crystal & symmetry & functional & G [GPa] \\
\hline
ErAgGe & P-62m & ML-DFT-r2SCAN & 59 \\
K$_{7}$NaTe & P-6m2, #187 & ML-DFT-r2SCAN & 3.60 \\